Estimates for ideal, clean interfaces

formula, functional, remark, result
monoclinic InGa3N4(010) [wurtzite (11-20)]/orthorhombic CoAsS(100) stack, ML-r2SCAN+rVV10, -, interface separation energy 1.55 J m-2
Sc(0001) on ScN(001) (rock salt structure), ML-r2SCAN+rVV10, this method failed its lab check, work of interfacial separation per unit area 1.96 J m-2
hexagonal Ru(10-10)/orthorhombic Cs2P3(111) stack, ML-r2SCAN+rVV10, this method failed a lab check: work of separation, interface separation energy 1.96 J m-2
P42/mnm MgTa2O6(100) on Fm-3m SrTe(100), ML-r2SCAN+rVV10, -, interface separation energy 0.83 J m-2
monoclinic ZrTe3(001)/cubic TmTl(100) stack, ML-r2SCAN+rVV10, -, interface separation energy 2.17 J m-2
P4/mbm Hf3Si2(100) on Pnma IrSi(011), ML-r2SCAN+rVV10, -, interface separation energy 3.6 J m-2
tetragonal Fe2B(001)/cubic TlBr(100) stack, ML-r2SCAN+rVV10, this method failed a lab check: work of separation, interface separation energy 0.66 J m-2
Li(110) on TaN-ended Ta2N(11−21) (ε-Fe2N structure), ML-r2SCAN+rVV10, "this method has passed no lab check, and failed one on pairs that react", work of interfacial separation per unit area 2.24 J m-2
hexagonal Hf(10-11)/hexagonal Zr5Al3C(10-10) stack, ML-r2SCAN+rVV10, -, interface separation energy 3.28 J m-2
Pb(111) on CoSi2(111) (fluorite structure), ML-r2SCAN+rVV10, "this method has passed no lab check, and failed one on pairs that react", work of interfacial separation per unit area 1.71 J m-2
orthorhombic V2B3(010)/tetragonal ZrH2(101) stack, ML-r2SCAN+rVV10, -, interface separation energy 3.57 J m-2
orthorhombic IrGe(001)/cubic Li2Se(111) stack, ML-r2SCAN+rVV10, this method failed a lab check: work of separation, interface separation energy 0.83 J m-2